{"compound": "Ba3 Ge1 O8 Po16 Si2 V6", "space_group": "C2/m, monoclinic", "method": "ML-DFT (r2SCAN)", "bulk modulus [GPa]": 29}
{"compound": "Ag6 Cl1 F7 H3 Tl3", "space_group": "P-1, triclinic", "method": "ML-r2SCAN shifted to the HSE06 gap", "long-wavelength index of refraction": 2.07}
{"compound": "Al5 Ta1", "space_group": "I4/mcm, tetragonal", "method": "ML-DFT (r2SCAN)", "ε2 at 0.5 eV excluding the intraband (Drude) term": 51}
{"compound": "Bi1 Pd4 Zn3", "space_group": "Imm2, orthorhombic", "method": "ML-DFT (r2SCAN)", "absorption cross section per unit volume of a small sphere in water from 400 to 700 nm [μm²/μm³]": 20.3}
{"compound": "Cs3Ag3P2S8", "space_group": "C2", "method": "ML-r2SCAN+rVV10 shifted to the HSE06 gap", "absorption coefficient at 589 nm from direct transitions [per μm]": 0.0}
{"compound": "Mo2 Os1", "space_group": "Fd-3m, cubic", "method": "ML-DFT (r2SCAN)", "bulk modulus [GPa]": 314}
{"compound": "Al1 Dy3 Ni1 Os1 S8 Te1", "space_group": "P2_13, cubic", "method": "ML-DFT (r2SCAN)", "remark": "4f levels left out", "bandgap (r2SCAN, SOC not included) [eV]": 0.92}
{"compound": "Ag1 Mg2 Ni9", "space_group": "R3c, rhombohedral", "method": "ML-DFT (r2SCAN)", "maximum ρλ over the transport axes [×10⁻¹⁶ Ω m²]": 12.9}
{"compound": "Pt1 S1 Te1 (100)", "space_group": "Pca2_1, orthorhombic", "system": "from the bulk band edges", "method": "ML-hybrid DFT (HSE06)", "electron affinity (EA) [eV]": 4.66}
{"compound": "H11 K3 Mg4", "space_group": "P6_3, hexagonal", "method": "ML-hybrid DFT (HSE06)", "index of refraction (n)": 1.76}
{"compound": "Ca2 Ni9 O13", "space_group": "C2/m, monoclinic", "system": "at 300 K", "method": "ML-r2SCAN+U", "ω at 90% κph accumulation [1/cm]": 196}
{"compound": "Nb2 P2 Zr1", "space_group": "R-3m, rhombohedral", "method": "ML-r2SCAN+rVV10", "net spin moment [μ_B/atom]": 0.000}
{"compound": "Fe2Co7Al6", "space_group": "R-3m", "method": "ML-DFT (r2SCAN)", "magnetisation μ0M [T]": 0.678}
{"compound": "MgCdS2", "space_group": "I4cm", "method": "ML-DFT (r2SCAN)", "ZPE [meV atom⁻¹]": 38.5}
{"compound": "Bi2 Pd1 Ru2", "space_group": "C2/m, monoclinic", "method": "ML-DFT (r2SCAN)", "resistivity scaling figure of merit ρλ for the best axis [×10⁻¹⁶ Ω m²]": 14.3}
{"compound": "Ce2 Ga3 Ge2", "space_group": "C2/m, monoclinic", "method": "ML-DFT (r2SCAN)", "average interband dielectric loss factor ε″ over the 800–2500 nm band": 42.2}
{"compound": "Ga1 Mo1 Zn2", "space_group": "P4/mmm, tetragonal", "method": "ML-DFT (r2SCAN)", "resistivity scaling figure of merit ρλ for the best axis [×10⁻¹⁶ Ω m²]": 13.0}
{"compound": "barium cobalt vanadate", "space_group": "I4_1/acd, tetragonal", "method": "ML-r2SCAN+U", "vibrational free energy at 50 K [meV atom⁻¹]": 68.0}
{"compound": "AlPO4", "space_group": "I-4", "system": "neutral O vacancy, O-rich", "method": "ML-DFT (r2SCAN)", "unrelaxed defect formation energy [eV]": 5.8}
{"compound": "VNi2Ir", "space_group": "P4/mmm", "method": "ML-DFT (r2SCAN)", "longitudinal sound velocity [km s⁻¹]": 5.94}
{"compound": "K1 O6 Ta1 W1", "space_group": "R3, rhombohedral", "method": "ML-DFT (r2SCAN)", "effective mass of electrons in the (001) plane [m₀]": 1.93}
{"compound": "Co1 I1 O6 Sr2", "space_group": "Fm-3m, cubic", "method": "ML-r2SCAN+U", "electron density-of-states effective mass [m₀]": 1.08}
{"compound": "Cd4 Sb2 Te1", "space_group": "Pnnm, orthorhombic", "method": "ML-r2SCAN+rVV10", "vibrational free energy at 600 K [meV atom⁻¹]": -259}
{"compound": "La1 O2 Rb1", "space_group": "R-3m, rhombohedral", "method": "ML-DFT (r2SCAN)", "maximum phonon frequency [1/cm]": 468}